Estimated by a model fitted to DFT

| crystal | method | remark | work of separation per unit area [J/m^2] |
|---|---|---|---|
| V3B2(100)/HfSiO4(110) | estimated r2SCAN+rVV10 | this method failed a lab check: work of separation | 1.8 |
| ZrAl3(001)/YPt3(100) | estimated r2SCAN+rVV10 | - | 6 |
| IrO2(101)/CrO2(100) | estimated r2SCAN+rVV10 | - | 1.7 |
| HfB12(111)/rhombohedral Ga2O3(0001) | estimated r2SCAN+rVV10 | this method failed a lab check: work of separation | 2.1 |